Approximate values from a learned model for possibly hypothetical materials (not first-principles results):

Y4NiRh2 (space group R-3m), Y and Rh on each other's sites, charge: 0
functional: ML-DFT-r2SCAN
close anti-site pair energy: 3.64 eV

hexagonal Zn₂₃V₄ (space group P6₃/mmc), Zn/V site exchange, charge: 0
functional: ML-DFT-r2SCAN
close anti-site pair energy: 0.94 eV

hexagonal LaTi₃ (space group P6₃/mmc), La/Ti site exchange, charge: 0
functional: ML-DFT-r2SCAN
close anti-site pair energy: 1.29 eV

tetragonal Sn₃Si (space group P-4m2), Si/Sn site exchange, charge: 0
functional: ML-DFT-r2SCAN
close anti-site pair energy: -0.13 eV

orthorhombic PtPd₂Ba₆ (space group Pnnm), Pd/Pt site exchange, charge: 0
functional: ML-DFT-r2SCAN
close anti-site pair energy: 0.01 eV

SiMoSe4 (space group P63/mmc), Mo and Se on each other's sites, charge: 0
functional: ML-r2SCAN+rVV10
close anti-site pair energy: 7.37 eV

hexagonal Sc₄Ti₅ (space group P6₃/mcm), Sc/Ti site exchange, charge: 0
functional: ML-DFT-r2SCAN
close anti-site pair energy: 0.38 eV

orthorhombic Sn₇GeO₁₆ (space group Immm), Ge/Sn site exchange, charge: 0
functional: ML-DFT-r2SCAN
close anti-site pair energy: -0.14 eV

orthorhombic BeKAs (space group Pnma), K/As site exchange, charge: 0
functional: ML-DFT-r2SCAN
close anti-site pair energy: 4.68 eV

C30H32N6O2 (space group P-1), N and C on each other's sites, charge: 0
functional: ML-DFT-r2SCAN
close anti-site pair energy: 0.29 eV

Mg3V2O5 (space group C2/m), Mg and V on each other's sites, charge: 0
functional: ML-r2SCAN+U
close anti-site pair energy: 0.11 eV

triclinic MoVScO₇ (space group P-1), Mo/V site exchange, charge: 0
functional: ML-r2SCAN+U
close anti-site pair energy: 0.81 eV

orthorhombic BeSiP₂ (space group C222), Be/Si site exchange, charge: 0
functional: ML-r2SCAN+rVV10
close anti-site pair energy: 0.95 eV

tetragonal Ni₂Al₉ScB₅C (space group P4/mmm), Sc/Ni site exchange, charge: 0
functional: ML-DFT-r2SCAN
close anti-site pair energy: 3.57 eV

cubic Sr₄P₆ON₁₂ (space group I-43m), N/O site exchange, charge: 0
functional: ML-DFT-r2SCAN
close anti-site pair energy: 1.14 eV

SiC (space group P3m1), C and Si on each other's sites, charge: 0
functional: ML-DFT-r2SCAN
close anti-site pair energy: 5.76 eV

cubic Fe₂W₄N (space group Fd-3m), Fe/W site exchange, charge: 0
functional: ML-DFT-r2SCAN
close anti-site pair energy: 0.77 eV

chalcopyrite lithium aluminum ditelluride, Li/Al site exchange, charge: 0
functional: ML-r2SCAN+rVV10
close anti-site pair energy: 1.37 eV

tetragonal Mn₄Ge₇ (space group P-4c2), Mn/Ge site exchange, charge: 0
functional: ML-DFT-r2SCAN
close anti-site pair energy: 2.07 eV

hexagonal Nb₆InS₈ (space group P-6), Nb/S site exchange, charge: 0
functional: ML-DFT-r2SCAN
close anti-site pair energy: 6.30 eV

rhombohedral Be₃Y (space group R-3m), Be/Y site exchange, charge: 0
functional: ML-DFT-r2SCAN
close anti-site pair energy: 3.68 eV

tetragonal Pt₃Ta (space group I4/mmm), Pt/Ta site exchange, charge: 0
functional: ML-DFT-r2SCAN
close anti-site pair energy: 2.90 eV

IrAsO5 (space group C2/c), Ir and As on each other's sites, charge: 0
functional: ML-DFT-r2SCAN
close anti-site pair energy: 0.68 eV

cubic VSr₂Si (space group Fm-3m), V/Si site exchange, charge: 0
functional: ML-DFT-r2SCAN
close anti-site pair energy: 1.62 eV